amorphous SiO2/HfO2 with a mixed-oxide dipole layer (75% Yb, 25% Pa) by ML-r²SCAN (remark: a learned potential made the glass; this method failed a lab check; the HfO2 is largely crystalline) => threshold shift -0.156 V
amorphous SiO2/HfO2 with an oxide layer of 75% Sc and 25% Li by ML-r²SCAN (remark: a learned potential made the glass; this method failed a lab check; the HfO2 is largely crystalline) => threshold shift -0.406 V
amorphous SiO2/HfO2 with an oxide layer of 75% Tb and 25% Ba by ML-r²SCAN (remark: a learned potential made the glass; this method failed a lab check; the HfO2 is largely crystalline) => threshold shift -0.723 V
amorphous SiO2/HfO2 stack with an oxide layer whose cations are 50% magnesium and 50% polonium at a combined areal density of 10.9×10¹⁴ cm⁻² by ML-r²SCAN (remark: a learned potential made the glass; this method failed a lab check; the HfO2 is largely crystalline) => threshold shift -0.691 V
amorphous SiO2/HfO2 with a mixed-oxide dipole layer (75% Sm, 25% Yb) by ML-r²SCAN (remark: a learned potential made the glass; this method failed a lab check; the HfO2 is largely crystalline) => threshold shift -0.443 V
amorphous SiO2/HfO2 with a mixed-oxide dipole layer (75% Na, 25% B) by ML-r²SCAN (remark: a learned potential made the glass; this method failed a lab check; the HfO2 is largely crystalline) => threshold shift -1.374 V
amorphous SiO2–HfO2 dielectric stack incorporating an interlayer of aluminum oxide by ML-r²SCAN (remark: a learned potential made the glass; this method failed a lab check; the HfO2 is largely crystalline) => threshold shift 0.200 V
amorphous SiO2/HfO2 with an oxide layer of 50% Na and 50% W by ML-r²SCAN (remark: a learned potential made the glass; this method failed a lab check; the HfO2 is largely crystalline) => threshold shift -1.008 V
amorphous SiO2/HfO2 stack with a layer of protactinium oxide at a cation areal density of 10.9×10¹⁴ cm⁻² by ML-r²SCAN (remark: a learned potential made the glass; this method failed a lab check; the HfO2 is largely crystalline) => threshold shift -0.213 V
amorphous SiO2/HfO2 stack with a layer of holmium oxide at a cation areal density of 10.9×10¹⁴ cm⁻² by ML-r²SCAN (remark: a learned potential made the glass; this method failed a lab check; the HfO2 is largely crystalline) => threshold shift -0.340 V
amorphous SiO2/HfO2 with a mixed-oxide dipole layer (75% Cs, 25% Pb) by ML-r²SCAN (remark: a learned potential made the glass; this method failed a lab check; the HfO2 is largely crystalline) => threshold shift -1.960 V
amorphous SiO2–HfO2 dielectric stack incorporating an interlayer of radium oxide by ML-r²SCAN (remark: a learned potential made the glass; this method failed a lab check; the HfO2 is largely crystalline) => threshold shift -1.120 V
amorphous SiO2/HfO2 with a mixed-oxide dipole layer (75% Ba, 25% Po) by ML-r²SCAN (remark: a learned potential made the glass; this method failed a lab check; the HfO2 is largely crystalline) => threshold shift -1.342 V
amorphous SiO2/HfO2 with a mixed-oxide dipole layer (50% Na, 50% Nb) by ML-r²SCAN (remark: a learned potential made the glass; this method failed a lab check; the HfO2 is largely crystalline) => threshold shift -1.029 V
amorphous SiO2/HfO2 with a mixed-oxide dipole layer (75% Ce, 25% Ag) by ML-r²SCAN (remark: a learned potential made the glass; this method failed a lab check; the HfO2 is largely crystalline) => threshold shift -0.571 V
amorphous SiO2/HfO2 with an oxide layer of 50% Ta and 50% Ho by ML-r²SCAN (remark: a learned potential made the glass; this method failed a lab check; the HfO2 is largely crystalline) => threshold shift -0.149 V
amorphous SiO2/HfO2 stack with an oxide layer whose cations are 50% polonium and 50% yttrium at a combined areal density of 3.6×10¹⁴ cm⁻² by ML-r²SCAN (remark: a learned potential made the glass; this method failed a lab check; the HfO2 is largely crystalline) => threshold shift -0.736 V
amorphous SiO2/HfO2 with a mixed-oxide dipole layer (75% Sn, 25% Ca) by ML-r²SCAN (remark: a learned potential made the glass; this method failed a lab check; the HfO2 is largely crystalline) => threshold shift -0.253 V
amorphous SiO2/HfO2 with a mixed-oxide dipole layer (50% Nd, 50% Nb) by ML-r²SCAN (remark: a learned potential made the glass; this method failed a lab check; the HfO2 is largely crystalline) => threshold shift -0.311 V
amorphous SiO2/HfO2 with a mixed-oxide dipole layer (75% Pa, 25% Ce) by ML-r²SCAN (remark: a learned potential made the glass; this method failed a lab check; the HfO2 is largely crystalline) => threshold shift -0.371 V
amorphous SiO2/HfO2 with a mixed-oxide dipole layer (75% W, 25% Sn) by ML-r²SCAN (remark: a learned potential made the glass; this method failed a lab check; the HfO2 is largely crystalline) => threshold shift -0.245 V
amorphous SiO2/HfO2 with a mixed-oxide dipole layer (75% Sr, 25% Sm) by ML-r²SCAN (remark: a learned potential made the glass; this method failed a lab check; the HfO2 is largely crystalline) => threshold shift -1.026 V
amorphous SiO2/HfO2 with a mixed-oxide dipole layer (75% Pb, 25% Sc) by ML-r²SCAN (remark: a learned potential made the glass; this method failed a lab check; the HfO2 is largely crystalline) => threshold shift -0.759 V
amorphous SiO2/HfO2 with an oxide layer of Ce, at 3.6×10¹⁴ cations/cm² by ML-r²SCAN (remark: a learned potential made the glass; this method failed a lab check; the HfO2 is largely crystalline) => threshold shift -0.486 V
amorphous SiO2/HfO2 with a mixed-oxide dipole layer (75% Y, 25% P) by ML-r²SCAN (remark: a learned potential made the glass; this method failed a lab check; the HfO2 is largely crystalline) => threshold shift -0.345 V
amorphous SiO2/HfO2 with an oxide layer of 75% Ga and 25% Mo by ML-r²SCAN (remark: a learned potential made the glass; this method failed a lab check; the HfO2 is largely crystalline) => threshold shift 0.092 V
amorphous SiO2/HfO2 with a mixed-oxide dipole layer (75% Te, 25% Mo) by ML-r²SCAN (remark: a learned potential made the glass; this method failed a lab check; the HfO2 is largely crystalline) => threshold shift -0.792 V
amorphous SiO2/HfO2 with an oxide layer of 50% La and 50% Zr by ML-r²SCAN (remark: a learned potential made the glass; this method failed a lab check; the HfO2 is largely crystalline) => threshold shift -0.400 V
amorphous SiO2/HfO2 with a mixed-oxide dipole layer (75% B, 25% Ho) by ML-r²SCAN (remark: a learned potential made the glass; this method failed a lab check; the HfO2 is largely crystalline) => threshold shift -0.215 V
amorphous SiO2/HfO2 with a mixed-oxide dipole layer (75% V, 25% Ca) by ML-r²SCAN (remark: a learned potential made the glass; this method failed a lab check; the HfO2 is largely crystalline) => threshold shift -0.361 V
amorphous SiO2/HfO2 with a mixed-oxide dipole layer (75% Sc, 25% Sr) by ML-r²SCAN (remark: a learned potential made the glass; this method failed a lab check; the HfO2 is largely crystalline) => threshold shift -0.453 V
amorphous SiO2–HfO2 dielectric stack incorporating an interlayer of cerium oxide by ML-r²SCAN (remark: a learned potential made the glass; this method failed a lab check; the HfO2 is largely crystalline) => threshold shift -0.486 V